# A fitted model's guesses for real and hypothetical materials (not calculations)

Compound & Method & Remark & Result \\
\hline
Au3Ga on amorphous Al2O3 & ML-r2SCAN & a learned potential made the glass & ideal work of separation with unrelaxed surfaces 0.8 J/m^2 \\
amorphous Al0.8Si0.2O1.37N0.15 on 4H-SiC & ML-r²SCAN with hybrid band edges & a learned potential made the glass; this method failed a lab check & conduction band lineup (Al₀.₈Si₀.₂O₁.₃₇N₀.₁₅ measured from 4H-SiC) 1.2 eV \\